triclinic ordered Hg$_{0.2}$Zn$_{0.8}$Te$_{0.8}$S$_{0.2}$ in P$\bar{1}$ by ML-r2SCAN and r2SCAN+rVV10 → electronic permittivity 8.2